Surrogate-model predictions

Compound  Space group  Case  Theory  Result
HfO2  Pca21, #29  aluminum at the hafnium position complexed with phosphorus at the hafnium position  ML-HSE06  complex binding energy (positive = bound) for (Al_Hf–P_Hf)^{•} formed from Al_Hf^{×} + P_Hf^{•} 0.6 eV
4H-SiC  P63mc  Te on Si's site next to vanadium (V, which isn't a vacancy) on Si's site  ML-HSE06  complex binding energy (positive = bound) for Fermi level at the valence band maximum -0.68 eV
α-quartz SiO2  P3221  vacancy of Si next to interstitial Na  ML-predicted HSE06  complex binding energy (positive = bound) for (V_Si–Na_i)′′ formed from V_Si′′′ + Na_i^{•} 4.91 eV
θ-Al2O3  C2/m, #12  lithium at the aluminum position complexed with chromium in an interstitial position  estimated HSE06  complex binding energy (positive = bound) for (Li_Al–Cr_i)′′ formed from Li_Al′′ + Cr_i^{×} 0.56 eV